Q: What does ML-DFT-r2SCAN give for HfTa₂Mg (Immm)?
A: The G is 50 GPa.